Ba2SrO3 in Immm / ML-r2SCAN shifted to the HSE06 gap / refractive index at 589 nm: 1.94